Estimates from a network trained on simulations for real and hypothetical materials

ML-r2SCAN run on RhZrSi [P63/mmc], neutral Zr vacancy, Zr-rich finished: energy of formation = 3.36 eV
ML-r2SCAN run on ZrPtGa [P63/mmc], neutral Pt vacancy, Pt-rich finished: energy of formation = 2.71 eV
ML-r2SCAN run on Ba-Mg compound Ba3Mg2 [I-4m2], V_{Ba}^0, Ba-rich conditions finished: energy of formation = 0.98 eV
ML-r2SCAN run on Mn-Pd-Al compound Mn4Pd9Al3 [Pm-3m], V_{Mn}^0, Mn-rich conditions finished: energy of formation = 1.55 eV